La3Ru4Ni2 [Cmcm]
functional: ML-r²SCAN
energy of the lowest plasmon mode: 10.4 eV

scandium rhodium oxide Sc$_7$Rh$_2$O$_2$ [Imm2, #44]
functional: ML-r²SCAN
energy of the lowest plasmon mode: 11.2 eV

YMnCu$_4$ intermetallic [F$\bar{4}$3m, #216]
functional: ML-r²SCAN
energy of the lowest plasmon mode: 10.7 eV

SrPdAs2 [Cmcm]
functional: ML-r²SCAN
energy of the lowest plasmon mode: 13.9 eV

UFe4Ga8 [I4/mmm]
functional: ML-r²SCAN
energy of the lowest plasmon mode: 15.7 eV

VFeRuAl [F-43m]
functional: ML-r²SCAN
energy of the lowest plasmon mode: 18.8 eV

barium rhodium silicide Ba$_4$Rh$_7$Si$_6$ [Im$\bar{3}$m, #229]
functional: ML-r²SCAN
energy of the lowest plasmon mode: 12.4 eV

Zr$_2$Zn$_2$Ga$_2$Te$_6$As$_3$Ru [P4mm, #99]
functional: ML-r²SCAN
energy of the lowest plasmon mode: 16.8 eV

Eu$_4$H$_{10}$Ir [R3m, #160]
functional: ML-r²SCAN
energy of the lowest plasmon mode: 12.3 eV

Ba$_2$YAl$_8$Ga$_3$Pd$_9$ [P$\bar{4}$m2, #115]
functional: ML-r²SCAN
energy of the lowest plasmon mode: 12.6 eV

Ca$_3$YHf$_2$Nb$_3$MoN$_{11}$ [R$\bar{3}$m, #166]
functional: ML-r²SCAN
energy of the lowest plasmon mode: 11.5 eV

LaIr3In2 [P6/mmm]
functional: ML-r²SCAN
energy of the lowest plasmon mode: 12.1 eV

Ni$_4$Ag$_3$Hf$_2$ intermetallic [P$\bar{3}$m1, #164]
functional: ML-r²SCAN
energy of the lowest plasmon mode: 11.7 eV

Cu$_3$SeTe$_2$ [P4$_2$nm, #102]
functional: ML-r²SCAN
energy of the lowest plasmon mode: 2.9 eV

Zr$_2$Rh$_3$Au intermetallic [P$\bar{3}$m1, #164]
functional: ML-r²SCAN
energy of the lowest plasmon mode: 12.0 eV

calcium ruthenium iridium germanide CaRuIrGe$_2$ [I$\bar{4}$m2, #119]
functional: ML-r²SCAN
energy of the lowest plasmon mode: 16.5 eV

Sr$_3$LaCu$_{12}$ intermetallic [Pmmn, #59]
functional: ML-r²SCAN
energy of the lowest plasmon mode: 9.2 eV

Zr$_{19}$In$_8$Ga$_6$Au$_5$ intermetallic [P1, #1]
functional: ML-r²SCAN
energy of the lowest plasmon mode: 14.5 eV

yttrium palladium zinc silicide Y$_3$PdZn$_3$Si$_2$ [P$\bar{6}$2m, #189]
functional: ML-r²SCAN
energy of the lowest plasmon mode: 14.4 eV

cesium silver gold bromide Cs$_2$AgAuBr$_6$ [Fm$\bar{3}$m, #225]
functional: ML-r²SCAN+rVV10
energy of the lowest plasmon mode: 3.4 eV

Ca3Ga8Si4Ge9 [F-43m]
functional: ML-r²SCAN
energy of the lowest plasmon mode: 14.7 eV

Cr$_2$Co$_2$NiRh$_3$ intermetallic [P$\bar{4}$2m, #111]
functional: ML-r²SCAN
energy of the lowest plasmon mode: 10.1 eV

Mg$_3$AlSn$_2$ intermetallic [P2$_1$, #4]
functional: ML-r²SCAN
energy of the lowest plasmon mode: 13.2 eV

In$_4$Ru$_5$Ga intermetallic [I4/m, #87]
functional: ML-r²SCAN
energy of the lowest plasmon mode: 15.7 eV